Q: What does ML-r²SCAN with HSE06 band edges give for a selenium vacancy in Li$_{3}$SbSe$_{3}$ in R3c (remark: further charges may be stable)?
A: The transition level above valence band (0/-1) is 2.34 eV.

Q: What does an ML model of a learned potential give for glassy gallium-germanium-tellurium-selenium (19 at.% Ga, 27 at.% Ge, 39 at.% Te and 15 at.% Se)?
A: The density is 5.10 g/cm³.

Task: estimate the ML-r2SCAN meta-GGA result for Ca3In2Si4 in C2/m.
Answer: formation energy -0.40 eV/atom

Q: What does ML-r²SCAN+rVV10 give for PbTeSe$_{3}$ in P2$_{1}$/c?
A: The estimated band gap is 0.92 eV.